These calculated values have been blurred a little, so none is exact.

For P63/mmc Pr(0001)/Cmc21 Si2N2O(010) (remark: this method failed a lab check: a barrier's change between two metals on one substrate; 4f levels left out), the electron barrier at the approximate r²SCAN+rVV10 with HSE06 band edges level of theory is about 2.8 eV.
Q: What is the approximate r²SCAN+rVV10 with HSE06 band edges electron barrier for Cu(111) on ZrO2(001) (tetragonal zirconia type)? A: 1.5 eV.
At the approximate r²SCAN with HSE06 band edges level, the electron barrier for HfMo2 on top of 6H-SiC(0001) (remark: this method failed its lab check) is 0.27 eV.
With exchange and correlation described by approximate r²SCAN with HSE06 band edges, the electron barrier for TaAl3 on top of Ga2AsSb(110) (remark: this method failed its lab check) is 0.17 eV.
Evaluating the electron barrier for P63/mcm Y5Ge3(0001) on P-3m1 Ge2Sb2Te5(0001) (remark: this method failed a lab check: a barrier's change between two metals on one substrate) with approximate r²SCAN+rVV10 with HSE06 band edges gives about 0.09 eV.
Approximate r²SCAN+rVV10 with HSE06 band edges | R-3m Sb(0001) on R-3c AlF3(0001) (remark: this method failed a lab check: a barrier's change between two metals on one substrate) | electron barrier | 0.56 eV
Density functional theory with approximate r²SCAN with HSE06 band edges puts the electron barrier for Hf3Si2 on top of InAlP2(110) (remark: this method failed a lab check: a barrier's change between two contacts on one III–V crystal; this method failed a lab check: a barrier's change between two nitrides or other such compounds on Si or Ge) at 1.40 eV.
